{"compound": "ThZr3Cu4Pt4(010) surface", "space_group": "Pmmm", "method": "ML-r²SCAN", "meta-GGA (r2SCAN) adsorption energy for *O [eV]": -2.6}
{"compound": "Sc6Al2Hg5Br2O16(0001) surface", "space_group": "R3", "system": "from the bulk band edges", "method": "ML-HSE06", "ionization potential [eV]": 7.6}
{"compound": "CuAl(10-1)/CaMg2Bi2(10-11)", "method": "ML-r2SCAN+rVV10", "remark": "this method failed a lab check", "work of separation per unit area [J/m^2]": 1.2}
{"compound": "Ca3Cd2O4Cl2", "space_group": "I4/mmm", "method": "ML-r2SCAN and HSE06", "optical permittivity ε_opt": 3.5}